Properties predicted by machine learning for known or invented materials (not first-principles results).

Calculations on CoTaV2 (#123) with ML-DFT (r2SCAN) yield a ratio of absorption cross-section to particle volume for a small sphere suspended in water at wavelengths of 400 to 700 nm of 10.6 μm²/μm³. With ML-DFT (r2SCAN), we obtain for Cu2TlSe2 (#139) a ratio of absorption cross-section to particle volume for a small sphere suspended in water at wavelengths of 400 to 700 nm of 8.42 μm²/μm³. Calculations on UMn2In18Ge6Au4 (#71) with ML-DFT (r2SCAN) yield a ratio of absorption cross-section to particle volume for a small sphere suspended in water at wavelengths of 400 to 700 nm of 10.4 μm²/μm³. With ML-r²SCAN+rVV10, we obtain for BaSb12P12Ru9Au4 (Im-3) a ratio of absorption cross-section to particle volume for a small sphere suspended in water at wavelengths of 400 to 700 nm of 6.44 μm²/μm³. Calculations on Sr2CuZn3Si4 (P-4m2) with ML-DFT (r2SCAN) yield a ratio of absorption cross-section to particle volume for a small sphere suspended in water at wavelengths of 400 to 700 nm of 12.6 μm²/μm³. With ML-DFT (r2SCAN), we obtain for Hf4Sb2AsSe (#1) a ratio of absorption cross-section to particle volume for a small sphere suspended in water at wavelengths of 400 to 700 nm of 13.9 μm²/μm³. Calculations on VTi2Y (#123) with ML-DFT (r2SCAN) yield a ratio of absorption cross-section to particle volume for a small sphere suspended in water at wavelengths of 400 to 700 nm of 12.6 μm²/μm³. Calculations on Co12Zn5Sc9Y10La6 (#63) with ML-DFT (r2SCAN) yield a ratio of absorption cross-section to particle volume for a small sphere suspended in water at wavelengths of 400 to 700 nm of 16.2 μm²/μm³.